# Values estimated by a neural network for known or invented materials

Q: What does ML-r2SCAN0 give for Na₂UMo₂O₁₀ (P2₁2₁2₁)?
A: The estimated band gap is 5.33 eV.

Task: estimate the ML-HSE06 hybrid DFT result for Na3(AsF6)F2 (P-1).
Answer: electronic permittivity 1.91